# Output of a DFT surrogate for possibly hypothetical materials (not simulated directly)

With ML-r²SCAN, we obtain for Ta and V on each other's sites in V3Ta [Pm-3n] (charge: 0) a total energy change on exchanging the positions of two nearby atoms of 0.4 eV.

Calculations on the Mg–Ni antisite pair in Ni3MgSi2 [C2/m, no. 12] (charge: 0) with ML-r²SCAN yield a total energy change on exchanging the positions of two nearby atoms of 1.5 eV.

With ML-r²SCAN, we obtain for Bi and B on each other's sites in BBiO4 [C2/c] (charge: 0) a total energy change on exchanging the positions of two nearby atoms of 2.8 eV.

With ML-r²SCAN, we obtain for the Ti–Al antisite pair in Al6Ti7 [R-3m, no. 166] (charge: 0) a total energy change on exchanging the positions of two nearby atoms of 1.1 eV.

With ML-r²SCAN, we obtain for the Ra–Sn antisite pair in BiSnRa4 [I4mm, no. 107] (charge: 0) a total energy change on exchanging the positions of two nearby atoms of 2.4 eV.

With ML-r²SCAN, we obtain for Y and Mo on each other's sites in YMoB3 [P21/m] (charge: 0) a total energy change on exchanging the positions of two nearby atoms of 3.3 eV.

With ML-r²SCAN, we obtain for the Mg–Rh antisite pair in Mg3Rh2 [P-3m1, no. 164] (charge: 0) a total energy change on exchanging the positions of two nearby atoms of 1.6 eV.

Calculations on the Pt–Ag antisite pair in Pt3Ag [Pm-3m, no. 221] (charge: 0) with ML-r²SCAN yield a total energy change on exchanging the positions of two nearby atoms of 0.3 eV.